Estimates, from a fitted model

Columns: ML-estimated formation energy [eV/atom]; ML-estimated volume modulus [GPa]; ML-estimated volume per atom [Å^3]; ML-estimated Debye θ [K]
Ba₃Ga₄: -0.48, 32.5, 30.5, 200
Cr₃Cu₄: 0.10, 130, 12.60, 390
SrH2O2 (P-3m1): -2.0, 31.4, 12.00, 340
Gd₅Pd₄ (No. 62): -0.8, 71, 23.6, 170
Ca₅Si₂SeO₁₂: -3.0, 95, 13.22, 490
Li₂GeSe₃: -0.9, 31.4, 23.3, 230
Rb2Er2CdI10: -1.5, 12.3, 42.8, 100
YbNi₃ (No. 221): -0.33, 143, 13.69, 300
Eu₂Mg₃Cr₆TeO₁₄: -2.6, 153, 11.70, 470
TlCl₃ (No. 148): -0.8, 13.3, 28.5, 120
TlIBr2: -0.53, 12.8, 36.3, 96
Fe₇Mn₆ (No. 166): -0.03, 132, 12.09, 440
Na₂NiS₂O₈: -1.8, 52, 11.95, 460
RhAl₃: -0.67, 138, 15.03, 480
Sr₃V₉Ir₇: -0.36, 152, 16.78, 290
TiInPd₂: -0.57, 142, 16.29, 240
Li(H₃PO₄)(HWO₄): -1.8, 30.3, 10.56, 350
BaH₈SO₈: -1.5, 26.6, 10.42, 300
AsH4ClO4: -1.0, 21.2, 11.87, 290
KDyF₄: -4.0, 56, 15.37, 320
GeAu: -0.01, 95, 18.70, 180
FeW3: 0.07, 308, 14.65, 360
Fe(BrO₃)₃: -0.25, 33.0, 14.77, 270
Cu₁₆La₇: -0.17, 63, 20.3, 190
Ti2Al: -0.31, 110, 16.67, 490
K₂CdH₄O₄: -1.4, 28.4, 12.01, 300
Mo2.77Pt1.23 (P63/mmc): -0.18, 292, 15.33, 360
RhLa₂: -0.55, 44.8, 28.5, 150
CdPt₄: -0.17, 219, 15.61, 240
NaLiH₂: -0.35, 23.2, 11.30, 630
Pb2F5: -2.3, 51, 15.22, 210
TlBCl₆: -0.9, 8.9, 28.0, 130